Estimates from a network trained on simulations for known or invented materials (not simulated directly).

## Ra2NbF8 in Cm, no. 8
ML-r2SCAN meta-GGA results
static dielectric constant: 10

## CdAg2GeTe3S in R3m, no. 160
ML-G0W0 with spin-orbit coupling results
predicted band gap: 0.4 eV

## ZrTi(001) slab in Pnma, no. 62
ML-r2SCAN meta-GGA results
work function: 3.8 eV

## amorphous Mg1O0.86N0.1 on 4H-SiC
ML-r2SCAN with hybrid band edges results
remark: a learned potential made the glass; this method failed a lab check
electron barrier: -0.8 eV

## cubic Rb2O(110) on a tetragonal K2PtCl4(001) substrate
ML-r2SCAN+rVV10 results
remark: this method failed a lab check
work of separation: 0.5 J/m²

## LaPd2Ti in R-3m, no. 166, Pd and Ti on each other's sites, charge: 0
ML-r2SCAN meta-GGA results
energy to exchange two nearby atoms: 0.9 eV

## Hf3Tl/a-Al2O3 gate stack
ML-r2SCAN meta-GGA results
remark: a learned potential made the glass
unrelaxed work of separation: 2.0 J/m²

## gallium-arsenic-tellurium-selenium glass (22 at.% Ga, 23 at.% As, 23 at.% Te and 32 at.% Se)
ML-r2SCAN+rVV10 results
remark: a learned potential made the glass
density: 4.9 g/cm³

## Sr2Si5N8 in Pmn21, no. 31, neutral N vacancy, at the N-rich extreme
ML-r2SCAN meta-GGA results
formation energy: 4.8 eV

## InAlO2(010) slab in Pna21, no. 33
ML-r2SCAN meta-GGA results
surface energy: 0.7 J/m²

## silicon-selenium glass (21 at.% Si and 79 at.% Se)
ML-r2SCAN+D3 results
remark: a learned potential made the glass
formation energy: -0.2 eV/atom

## non-crystalline cobalt-tantalum-chromium-boron (29 at.% Co, 26 at.% Ta, 13 at.% Cr and 32 at.% B)
ML-r2SCAN meta-GGA results
remark: a learned potential made the glass
density: 11.2 g/cm³

## Zr2Ta4N3 in P42/mnm, (111) surface
ML-r2SCAN meta-GGA results
work function: 3.6 eV

## Ca2ZnO3 in C2/c, no. 15, Zn vacancy, under the most favorable growth conditions for the defect
ML-r2SCAN with HSE06 band edges results
remark: further charges may be stable
formation energy with Fermi level in mid gap: 1.0 eV

## hexagonal LaBr3(10-10) deposited on tetragonal CuGaS2(110)
ML-r2SCAN+rVV10 with HSE06 band edges results
valence offset (film less substrate): -1.9 eV

## ThSeO5 in C2/c
ML-r2SCAN meta-GGA results
predicted band gap: 3.2 eV

## cubic AlAs(110) on a CsCl-type HoHg(100) substrate
ML-r2SCAN+rVV10 results
remark: this method failed a lab check
work of separation: 2.2 J/m²

## Ba3Sr4ZnBiAs3F3 in P4/nmm, no. 129
ML-r2SCAN+rVV10 results
bulk modulus: 45 GPa

## Li2AgCuS2 in Ibam, neutral S vacancy, S-rich
ML-r2SCAN meta-GGA results
formation energy: 2.7 eV

## Zn2TeSe in P3m1, no. 156, Dy-for-Zn substitution
ML-HSE06 hybrid DFT results
remark: further charges may be stable; 4f levels left out
transition level above valence band (+1/0): 1.4 eV

## Cs2YBr5 in Pnma
ML-r2SCAN+rVV10 results
remark: without LO-TO splitting
highest zone-center phonon frequency: 200 cm⁻¹

## SiO(SO3) in P21/c, no. 14, (001) slab
ML-r2SCAN+rVV10 results
ionization potential: 7.3 eV

## SnCoGe3 in Immm
ML-r2SCAN meta-GGA results
resistivity at 300 K: 32 μΩ cm

## amorphous SiO2/HfO2 with a mixed-oxide dipole layer (50% La, 50% Sc, 10.9×10¹⁴ cations/cm²)
ML-r2SCAN meta-GGA results
remark: a learned potential made the glass; this method failed a lab check; the HfO2 is largely crystalline
threshold shift: -0.42 V